These calculated values have been blurred a little, so none is exact

approximate r2SCAN predicts that Au_int with charge +3 in polar orthorhombic HfO2 has a rate-limiting migration barrier (along [0 0 1]) of 2.23 eV.

approximate HSE06 predicts that Ge on Al's site next to Li on Al's site in wurtzite AlN has a binding energy (positive if they attract) (Fermi level at the conduction band's bottom) of -0.37 eV.

approximate HSE06 gives Si on C's site next to vanadium (V, which isn't a vacancy) on Si's site in 4H-SiC (P63mc) a binding energy (isolated defects minus complex) for Si_C⁰ + vanadium_Si⁺¹ ⇌ (Si_C–vanadium_Si)⁺¹ of 0.97 eV.

approximate HSE06 predicts that Mg at a site normally held by Al immediately neighbouring Mg on the Al sublattice in theta-Al2O3 (C2/m) has a pair binding energy (Mg_Al(0) + Mg_Al(0) → Mg_Al–Mg_Al(0)) of -0.61 eV.

approximate HSE06 predicts that substitutional C on the N site and the C_Ga substitutional defect on neighbouring sites in wurtzite GaN (remark: the host may rearrange around C_Ga–C_N(+4); C_Ga–C_N(+4) may not be converged; the host may rearrange around C_Ga–C_N(+3)) has an energy of the +4/+3 transition above the valence band top of 0.84 eV.